Estimates for ideal, clean interfaces

Formula & Method & Ideal work of separation (W$_{sep}$) [J/m2] \\
\hline
ZrN(100)/NbTe$_4$(110) & ML-predicted r2SCAN+rVV10 & 1.01 \\
Sc$_3$InN(110)/NdCd(110) & ML-predicted r2SCAN+rVV10 & 1.84 \\